Machine-learning estimates for real and hypothetical materials.

Calculations on melt-quenched amorphous La0.93Sr0.07O1.465 with ML-r²SCAN (remark: a learned potential made the glass) yield a low-frequency dielectric constant of 25.4.

With ML-r²SCAN, we obtain for melt-quenched amorphous Al0.81Hf0.1La0.06Sr0.03O1.535 (remark: a learned potential made the glass) a low-frequency dielectric constant of 10.7.

Calculations on melt-quenched amorphous AlSrHfOxNy (Al:Sr:Hf = 38:34:28, O:N = 91:9) with ML-r²SCAN (remark: a learned potential made the glass) yield a low-frequency dielectric constant of 12.6.

With ML-r²SCAN, we obtain for amorphous Al31Zr28Pt26Hf15 oxide (remark: a learned potential made the glass) a low-frequency dielectric constant of 15.8.

Calculations on amorphous Al82Hf14Ba4 oxide with ML-r²SCAN (remark: a learned potential made the glass) yield a low-frequency dielectric constant of 10.1.

Calculations on melt-quenched amorphous SiAlOxNy (Si:Al = 59:41, O:N = 48:52) with ML-r²SCAN (remark: a learned potential made the glass) yield a low-frequency dielectric constant of 8.1.

Calculations on amorphous 29.9Ta₂O₅·37.7TeO₂·20.8WO₃·11.7TiO₂ with ML-r²SCAN (remark: a learned potential made the glass) yield a low-frequency dielectric constant of 19.8.

With ML-r²SCAN, we obtain for amorphous Sn83W9Zr8 oxide (remark: a learned potential made the glass) a low-frequency dielectric constant of 15.2.

With ML-r²SCAN, we obtain for melt-quenched amorphous Sn0.66Mg0.18Ga0.16O1.74 (remark: a learned potential made the glass) a low-frequency dielectric constant of 13.7.

With ML-r²SCAN, we obtain for melt-quenched amorphous Nb0.48Si0.17O0.1H0.25 (mass density 2.627 g cm⁻³) (remark: a learned potential made the glass) a low-frequency dielectric constant of 16.9.

With ML-r²SCAN, we obtain for melt-quenched amorphous Nb0.48La0.3Si0.22O2.09 (remark: a learned potential made the glass) a low-frequency dielectric constant of 17.8.

With ML-r²SCAN, we obtain for melt-quenched amorphous In0.25Ge0.54S0.21 (remark: a learned potential made the glass) a low-frequency dielectric constant of 26.2.